According to ML-r2SCAN with HSE06 band edges, Ca on Cs's site in CsScMo2O8 (P-3m1) (in the growth that favours it most) (remark: further charges may be stable) has a formation energy (EF = Eg/2) of 0.44 eV.

At the ML-HSE06 level, V_O in bismuth niobate (I4_1/amd) (remark: further charges may be stable) shows an ε(+/0) − Ev of 3.29 eV.

At the ML-HSE06+D3 level, BiB31N32 (Imm2) shows an estimated bandgap of 2.09 eV.

At the ML-r2SCAN+U level, a (10-1) slab of magnesium sulfide (C2/c) (from the bulk band edges) shows a valence band maximum below the vacuum level of 6.02 eV.

At the ML-r2SCANh level, Pb5O6 (R3c) shows a ΔHf of -1.09 eV per atom.

At the ML-r2SCAN level, a-AsS (atomic ratio As:S = 11:89) (remark: a learned potential made the glass) shows a static relative permittivity εr of 5.30.

At the ML-r2SCAN+rVV10 with HSE06 band edges level, the GeO2(100) (rutile type)/Zn(0001) interface shows an n-type SBH of -0.23 eV.

At the ML-HSE06 with spin–orbit coupling level, the InxGa1−xP (x = 0.625)/InP interface (substrate: AlAs(001)) (remark: this method failed a lab check) shows a valence band step from InP to In0.625Ga0.375P of -0.13 eV.

According to ML-r2SCAN, a-La25Si10.6Sc2.3O62.1 (remark: a learned potential made the glass) has an E_form of -3.47 eV per atom.

According to ML-r2SCAN+rVV10 with HSE06 band edges, a film of AlB2-type YSi2(11-20) on chalcopyrite CuAlTe2(001) (remark: this method failed a lab check) has an n-type SBH of 1.37 eV.

At the ML-r2SCAN and r2SCAN+rVV10 level, Pb3S2Se (P3m1) shows an εs of 111.

At the ML-r2SCAN+rVV10 level, amorphous Si55Li23Sr22 oxide (remark: a learned potential made the glass) shows a ρ of 2.96 g cm⁻³.